Estimates, from a fitted model

For each compound: ML-estimated out-of-plane lattice constant [Å]; ML-estimated thermal conductivity [W/m·K]; ML-estimated mean atomic volume [Å³ per atom]; ML-estimated highest Raman-active frequency [cm⁻¹]
zinc indium cobalt oxide (Zn₄InCoO₇) (P6₃/mmc, #194) = 17.63, 7.2, 11.4, 633
rubidium ytterbium vanadium oxide (Rb₃YbV₂O₈) (P3̄m1, #164) = 8.26, 2.07, 17.1, 935
Zr3Al2Cu4 (P-62m) = 4.540, 14.5, 16.2, 329
lutetium terbium vanadium oxide (Lu₀.₃₉Tb₀.₆₁VO₄) (I4₁/amd, #141) = 6.29, 6.9, 13.3, 902
calcium indium iridium germanide (CaIn₂Ir₄Ge₄) (I4̄2m, #121) = 9.46, 3.12, 18.4, 315
Cs₂Zn₃SiP₄ (I4/mmm, #139) = 12.76, 1.95, 24, 438
ErCu8.4Ga3.6 (I4/mmm) = 8.64, 37.7, 13.6, 275
cesium samarium fluoride (CsSm₃F₁₀) (P6₃mc, #186) = 9.58, 1.72, 15.6, 489
praseodymium nickel nitride (PrNi₁₂N₆) (R3̄m, #166) = 9.07, 12.1, 10.4, 635
NbGeS₂ (P6₃/mmc, #194) = 13.95, 15.1, 18.8, 419
niobium titanium sulfide (Nb₀.₇₁Ti₀.₂₉S₂) (R3m, #160) = 18.57, 4.25, 19.2, 409
LuNiGe2Ga4 (R-3m) = 24.88, 20.7, 17.9, 270
Ag₂₄.₉₅H₀.₀₅Bi₃O₁₈ (P3̄, #147) = 8.44, 0.68, 15.7, 594
Sn₀.₈₅Ge₀.₁₅S₂ (R3̄m, #166) = 15.67, 2.18, 24, 379
Cu₂.₁Zn₀.₉₅₆₈Mg₀.₀₈₃₂Ge₀.₅₃Si₀.₄₃Se₄ (I4̄, #82) = 10.81, 1.90, 22, 395
strontium cobalt niobium oxide (Sr₂Co₀.₈₃Nb₀.₁₇O₄) (I4/mmm, #139) = 14.55, 2.05, 13.6, 674
LaMnPS (P4/nmm, #129) = 9.46, 3.44, 22, 346
KLi₃SiO₄ (I4₁/a, #88) = 8.23, 2.02, 11.2, 980
Yb₃Ge₁₆Rh₄ (I4/mmm, #139) = 9.67, 8.5, 18.2, 267
FIrB (P6̄2m, #189) = 5.19, 14.5, 11.5, 932
Bi₀.₇₆Sb₁.₂₄O₀.₅Se₂.₅ (R3̄m, #166) = 30.74, 0.63, 25, 346